According to ML-r2SCAN+rVV10 with HSE06 band edges, Pnma GeSe(001) on I-43d Bi4Si3O12(100) has a valence-band edge of GeSe above that of Bi₄Si₃O₁₂ of 2.76 eV.
At the ML-r2SCAN+rVV10 with HSE06 band edges level, the monoclinic LaVO₄(010)/orthorhombic SrZrO₃(001) interface shows a valence-band edge of LaVO₄ above that of SrZrO₃ of -0.69 eV.
According to ML-r2SCAN+rVV10 with HSE06 band edges, the hexagonal MoS₂(0001)/cubic BaSnO₃(100) interface has a valence-band edge of MoS₂ above that of BaSnO₃ of 0.89 eV.
At the ML-r2SCAN+rVV10 with HSE06 band edges level, the tetragonal Bi₂O₂Se(103)/rhombohedral KPrS₂(0001) interface (remark: 4f levels left out) shows a valence-band edge of Bi₂O₂Se above that of KPrS₂ of -0.86 eV.
According to ML-r2SCAN+rVV10 with HSE06 band edges, the cubic ZnSe(100)/Ca₃Ge₂Se₇(100) (Cmcm) interface has a valence-band edge of ZnSe above that of Ca₃Ge₂Se₇ of 0.60 eV.
According to ML-r2SCAN+rVV10 with HSE06 band edges, the tetragonal Cu₂ZnSiTe₄(001)/cubic GaAs(111)B interface has a valence-band edge of Cu₂ZnSiTe₄ above that of GaAs of -0.54 eV.
At the ML-r2SCAN+rVV10 with HSE06 band edges level, R-3m YOF(0001) on I-42m Ag2ZnSnS4(001) shows a valence-band edge of YOF above that of Ag₂ZnSnS₄ of -2.30 eV.
According to ML-r2SCAN+rVV10 with HSE06 band edges, the tetragonal WO₃(001)/tetragonal BaZrN₂(001) interface has a valence-band edge of WO₃ above that of BaZrN₂ of -1.92 eV.
According to ML-r2SCAN+rVV10 with HSE06 band edges, the cubic SrMnO₃(100)/orthorhombic BaNb₂O₆(021) interface has a valence-band edge of SrMnO₃ above that of BaNb₂O₆ of 0.72 eV.
At the ML-r2SCAN+rVV10 with HSE06 band edges level, the tetragonal AlInAs₂(100) [zincblende (110)]/trigonal BaMg₂As₂(0001) interface shows a valence-band edge of AlInAs₂ above that of BaMg₂As₂ of 0.21 eV.
According to ML-r2SCAN+rVV10 with HSE06 band edges, the cubic Ag₂O(110)/orthorhombic GdAlO₃(100) interface (remark: 4f levels left out) has a valence-band edge of Ag₂O above that of GdAlO₃ of 1.66 eV.
According to ML-r2SCAN+rVV10 with HSE06 band edges, the trigonal MgBr₂(0001)/SiO₂(101) (I-42d) interface has a valence-band edge of MgBr₂ above that of SiO₂ of 2.10 eV.
According to ML-r2SCAN+rVV10 with HSE06 band edges, the cubic BaO(100)/cubic Li₂S(110) interface has a valence-band edge of BaO above that of Li₂S of -0.04 eV.
According to ML-r2SCAN+rVV10 with HSE06 band edges, Fd-3m Ge(111) on Pm-3m BaZrO3(100) has a valence-band edge of Ge above that of BaZrO₃ of 3.33 eV.
According to ML-r2SCAN+rVV10 with HSE06 band edges, P-3m1 SrMg2As2(0001) on R-3m NaErS2(0001) (remark: 4f levels left out) has a valence-band edge of SrMg₂As₂ above that of NaErS₂ of 1.71 eV.
At the ML-r2SCAN+rVV10 with HSE06 band edges level, R3m MoS2(0001) on P2/c ScTaO4(11-1) shows a valence-band edge of MoS₂ above that of ScTaO₄ of 2.49 eV.